Machine-learning estimates, not calculations

monoclinic ZrO2 (space group P21/c), vacancy of O next to a vacancy of O / estimated HSE06 / binding energy for v_O(-1) + v_O(0) → v_O–v_O(-1): 0.3 eV
diamond, complex of I on the C site and S on the C site / ML-predicted HSE06 / energy gain upon I_C(-1) + S_C(0) → I_C–S_C(-1): 3.16 eV
HfO2 (space group Pca21), As_Hf-Mn_i complex / estimated HSE06 / complex binding energy with E_F at mid-gap: 0.83 eV
zinc-blende GaAs, aluminum on the gallium site paired with substitutional tin on the gallium sublattice / surrogate HSE06 / Fermi-level-dependent binding energy at the valence band's top: -0.01 eV
zinc-blende InP (space group F-43m), single F interstitial in the first coordination shell of the Zn-on-In substitution / estimated HSE06 / binding energy, neutral complex from neutral partners: 1.03 eV
bixbyite In2O3 (space group Ia-3), F_i defect adjacent to S on the O sublattice / ML-HSE06 / binding energy with pair and constituents neutral: 0.91 eV
Si-I, complex of a single O atom replacing Si and the K interstitial at nearest-neighbour separation / ML-predicted HSE06 / binding energy associated with O_Si(-1) + K_i(+1) + e⁻ → O_Si–K_i(-1): 1.54 eV
wurtzite AlN (space group P63mc), Ag on Al's site next to interstitial C / ML-estimated HSE06 / energy released by the reaction Ag_Al(0) + C_i(+2) → Ag_Al–C_i(+2): 2.6 eV
β-Ga2O3, Be at an interstitial site and S occupying one O site side by side / ML-predicted HSE06 / binding energy (positive if they attract) (S_O(+2) + Be_i(+2) → S_O–Be_i(+4)): -0.94 eV
α-Al2O3, Lu on Al's site next to interstitial H / ML-HSE06 / neutral complex dissociation energy: 0.18 eV
wurtzite GaN (space group P63mc), Li substituting for Ga with interstitial Ga as its nearest neighbour / ML-estimated HSE06 / binding energy when E_F lies at the valence band's top: 3.77 eV
germanium, nearest-neighbor pair of a Mn atom at an interstitial site and substitutional Si on the Ge sublattice / estimated HSE06 / complex binding energy for total charge +1: 0.13 eV
β-Si3N4 (space group P63/m), substitutional B on the Si site immediately neighbouring an interstitial Li atom / ML-predicted HSE06 / binding energy (positive if they attract) (between neutral defects): 5.48 eV
Hf0.5Zr0.5O2 in hafnia's polar orthorhombic form, with Hf and Zr in alternate (001) planes, In_Hf-Re_Zr complex / estimated HSE06 / defect-pair binding energy for In_Hf(-1) + Re_Zr(+2) → In_Hf–Re_Zr(+1): 0.45 eV
4H-SiC (space group P63mc), As_Si substitutional defect next to the In_Si substitutional defect / surrogate HSE06 / pair binding energy (As_Si(+1) + In_Si(0) → As_Si–In_Si(+1)): 0.08 eV
α-quartz SiO2, nearest-neighbour configuration of Ba substituting for Si and one C atom in place of a host Si atom / ML-HSE06 / binding energy (positive if they attract) (Fermi level at the valence band's top): 1.38 eV